crystal & functional & free energy of segregation to grain boundaries [eV] \\
\hline
Sr-doped Ag at 550 K & ML-r2SCAN meta-GGA & -0.9 \\
F-doped Mo at 800 K & ML-r2SCAN meta-GGA & -2.6 \\
Sn-doped Ta at 650 K & ML-r2SCAN meta-GGA & -0.4 \\
C-doped Pd at 700 K & ML-r2SCAN meta-GGA & -0.2 \\